These calculated values have been blurred a little, so none is exact.

Density functional theory with approximate HSE06 puts the transition level above valence band (0/-1) for Be on Si's site next to interstitial O in 4H-SiC (P63mc) (remark: Be_Si–O_i can rearrange into a lower defect) at about 1.53 eV.
Approximate HSE06 predicts the metastable transition level below conduction band (+4/+3) for a pair made of fluorine incorporated on the oxygen sublattice and sulfur incorporated on the oxygen sublattice in monoclinic hafnium dioxide (remark: a level of F_O–S_O may be missing) to be 5.4 eV.
In this work, the transition level below conduction band (-1/-2) for a pair made of a nitrogen substitutional and hydrogen in an interstitial position in germanium (Ge) (remark: N_Ge–H_i(-1) may not be converged; at or just beyond a band edge in HSE06) at the approximate HSE06 level is 0.59 eV.
The value we adopt for the approximate r2SCAN activation energy of diffusion of V_Al-mediated Cr_Al diffusion in aluminium (Al) (remark: The lowest form has the vacancy as far from the guest as the definition allows, so they may repel, and be kept together only by the definition) is about 2.30 eV.
For arsenene/ZrNI bilayer (remark: this method failed a lab check: barrier for holes), the hole barrier from the lower sheet into the upper at the approximate r2SCAN+rVV10 with HSE06 band edges level of theory is 0.75 eV.
